Fe(110) on a WO₃(001) substrate | ML-r²SCAN+rVV10 | spacing: 1.20 Å